Machine-learning estimates, not calculations

Task: estimate the ML-predicted HSE result for P hopping between interstitial positions in monoclinic hafnium oxide (charge state +3).
Answer: migration barrier 2.83 eV

Q: What does ML-HSE give for B incorporated on the Si sublattice neighboring a Cu interstitial defect in 4H-silicon carbide?
A: The binding energy (positive if they attract) (Fermi level at the conduction band's bottom) is 0.54 eV.